{"formula": "rhombohedral Pb3BiAuS5 (lead bismuth gold sulfide)", "sg": "#160", "xc": "ML-HSE", "predicted band gap [eV]": 1.07}
{"formula": "cadmium selenide (10-10)/titanium trialuminide interface", "xc": "ML-r2SCAN with HSE06 band edges", "remark": "this method failed a lab check", "electron barrier [eV]": -0.26}
{"formula": "monoclinic MoV2HfSrO11", "sg": "#9", "xc": "ML-r2SCAN+U", "mean electron mass [m_e]": 2.8}
{"formula": "GeS", "sg": "P42/mnm", "xc": "ML-r²SCAN", "bulk modulus [GPa]": 32.6}
{"formula": "tetragonal Fe2Sb (iron antimonide)", "sg": "#129", "xc": "ML-r²SCAN", "remark": "without LO-TO splitting", "top optical phonon [cm-1]": 256}
{"formula": "tetragonal Ag2BeSnSe4 (silver beryllium tin selenide)", "sg": "#82", "case": "Ag-on-Be antisite, at the allowed chemical potentials that minimize its formation energy", "xc": "ML-r2SCAN with HSE06 band edges", "remark": "further charges may be stable", "formation energy with Fermi level in mid gap [eV]": 0.41}
{"formula": "orthorhombic Sc3TlTe6 (scandium thallium telluride)", "sg": "#40", "xc": "ML-r2SCAN+rVV10", "bulk modulus [GPa]": 31.1}
{"formula": "CsTl3C6OF8", "sg": "P212121", "xc": "ML-r2SCAN+rVV10", "predicted band gap [eV]": 3.67}
{"formula": "MgAl4Si2Te7As10", "sg": "I-42d", "case": "(110) surface", "xc": "ML-r²SCAN", "surface energy [J/m2]": 0.46}
{"formula": "tetragonal WMo2N3 (tungsten molybdenum nitride)", "sg": "#123", "case": "(001) slab", "xc": "ML-r²SCAN", "work function [eV]": 4.03}
{"formula": "tetragonal ZnY2As2Se", "sg": "#139", "xc": "ML-r2SCAN+rVV10", "shear modulus [GPa]": 44.7}
{"formula": "amorphous Ge33As14Te34Se19", "xc": "ML-r2SCAN with HSE06's shift", "remark": "a learned potential made the glass; this method failed a lab check", "predicted Tauc gap [eV]": 0.70}